{"formula": "BaHf(BS3)2", "sg": "Imma", "xc": "ML-HSE06", "estimated band gap Eg [eV]": 2.31}
{"formula": "K2BaCa3Br10", "sg": "P-1", "xc": "ML-HSE06", "estimated band gap Eg [eV]": 5.74}
{"formula": "C8H8ZnN4S2", "sg": "P-1", "xc": "ML-HSE06", "estimated band gap Eg [eV]": 4.05}
{"formula": "CdZnAsI", "sg": "Pna21", "xc": "ML-HSE06", "estimated band gap Eg [eV]": 2.06}
{"formula": "Cs2Se5", "sg": "P212121", "xc": "ML-HSE06", "estimated band gap Eg [eV]": 1.82}
{"formula": "Li5ScO4", "sg": "Cm", "xc": "ML-PBE0", "estimated band gap Eg [eV]": 6.91}
{"formula": "Pt3TiO7", "sg": "P4/mmm", "xc": "ML-HSE06", "estimated band gap Eg [eV]": 0.03}
{"formula": "Cs3SrPb2F9", "sg": "P-3m1", "xc": "ML-HSE06", "estimated band gap Eg [eV]": 5.24}
{"formula": "Cs5SnAs3", "sg": "P2/m", "xc": "ML-HSE06", "estimated band gap Eg [eV]": 1.13}
{"formula": "InV2O6", "sg": "C2/m", "xc": "ML-HSE06", "estimated band gap Eg [eV]": 2.17}
{"formula": "Ba6Sr20InO26", "sg": "I4mm", "xc": "ML-DD-r²SCANH with spin-orbit coupling", "estimated band gap Eg [eV]": 1.49}
{"formula": "In2Te4SeO14", "sg": "P-1", "xc": "ML-HSE06", "estimated band gap Eg [eV]": 4.47}
{"formula": "NaCuInGaTe4", "sg": "P-43m", "xc": "ML-HSE06", "estimated band gap Eg [eV]": 1.16}
{"formula": "Ca3As8Te3", "sg": "Pmn21", "xc": "ML-HSE06", "estimated band gap Eg [eV]": 1.01}
{"formula": "Sr2SBr2", "sg": "P-3m1", "xc": "ML-HSE06", "estimated band gap Eg [eV]": 4.60}
{"formula": "ScInMg", "sg": "Cmcm", "xc": "ML-HSE06", "estimated band gap Eg [eV]": 0.00}
{"formula": "HfRh6Ge4", "sg": "P-6m2", "xc": "ML-HSE06", "estimated band gap Eg [eV]": 0.00}
{"formula": "BiAcO2Te", "sg": "Pmmn", "xc": "ML-DD-r²SCANH with spin-orbit coupling", "estimated band gap Eg [eV]": 1.25}
{"formula": "KMgAlP2", "sg": "Cccm", "xc": "ML-HSE06", "estimated band gap Eg [eV]": 2.42}
{"formula": "Ba2LaIrO6", "sg": "Fm-3m", "xc": "ML-HSE06", "estimated band gap Eg [eV]": 0.89}
{"formula": "FrY2AgS4", "sg": "Cmcm", "xc": "ML-HSE06", "estimated band gap Eg [eV]": 2.32}
{"formula": "Ba2CuSi2O7", "sg": "P-421m", "xc": "ML-HSE06", "estimated band gap Eg [eV]": 3.69}
{"formula": "Fr4Ag6Bi3PbCl21", "sg": "R3", "xc": "ML-HSE06", "estimated band gap Eg [eV]": 3.12}
{"formula": "K4Na2Gd2H3F9", "sg": "Pm-3m", "xc": "ML-HSE06", "estimated band gap Eg [eV]": 5.32}